Estimated by a model fitted to DFT

surrogate HSE06 gives interstitial lithium next to fluorine on the arsenic site (Li_i–F_As) in GaAs a pair binding energy for neutral pair from neutral constituents (positive if bound) of 0.67 eV.

ML-HSE06 gives a gallium self-interstitial next to strontium on the gallium site (Ga_i–Sr_Ga) in GaN a pair binding energy for Sr_Ga[−] + Ga_i[+] -> (Sr_Ga-Ga_i)[0] (positive if bound) of 0.98 eV.

estimated HSE06 predicts that Hf on Al's site next to P on Al's site in α-Al2O3 [R-3c] has a pair binding energy for Fermi level at the valence band maximum (positive if bound) of -0.58 eV.

ML-predicted HSE06 predicts that As on Si's site next to Te on C's site in 4H-SiC [P63mc] has a pair binding energy for As_Si[+] + Te_C[0] + e⁻ -> (As_Si-Te_C)[0] (positive if bound) of 0.55 eV.

surrogate HSE06 gives titanium on the magnesium site next to carbon on the magnesium site (TiMg–CMg) in MgO a pair binding energy for C_Mg[+] + Ti_Mg[+] -> (C_Mg-Ti_Mg)[2+] (positive if bound) of 1.04 eV.

surrogate HSE06 predicts that interstitial vanadium next to interstitial carbon in rutile GeO2 [P4_2/mnm, #136] has a pair binding energy for C_i[+] + vanadium_i[2+] -> (C_i-vanadium_i)[3+] (positive if bound) of 0.64 eV.

ML-predicted HSE06 gives interstitial chromium next to silicon on the oxygen site (Cr_i–Si_O) in β-Ga2O3 a pair binding energy for Fermi level at the conduction band minimum (positive if bound) of 1.33 eV.

ML-HSE06 gives interstitial iron next to tungsten on the indium site (Fe_i–W_In) in c-In2O3 a pair binding energy for W_In[3+] + Fe_i[2+] -> (W_In-Fe_i)[5+] (positive if bound) of -1.83 eV.

estimated HSE06 gives interstitial K next to interstitial Mn in C [Fd-3m] a pair binding energy for K_i[+] + Mn_i[2+] -> (K_i-Mn_i)[3+] (positive if bound) of -1.18 eV.

surrogate HSE06 gives Ag on Hf's site next to interstitial Cu in HfO2 [Pca21] a pair binding energy for Fermi level at the host's own trapped hole's level (positive if bound) of 0.29 eV.

ML-HSE06 gives zinc on the zirconium site next to iron on the hafnium site (ZnZr–FeHf) in ZrHfO4 [Pc, #7] (alloy with ordered site occupancy) a pair binding energy for Fe_Hf[+] + Zn_Zr[+] -> (Fe_Hf-Zn_Zr)[2+] (positive if bound) of 0.36 eV.

ML-estimated HSE06 gives zinc on the gallium site next to iron on the gallium site (ZnGa–FeGa) in GaP a pair binding energy for Fe_Ga[0] + Zn_Ga[−] -> (Fe_Ga-Zn_Ga)[−] (positive if bound) of 0.07 eV.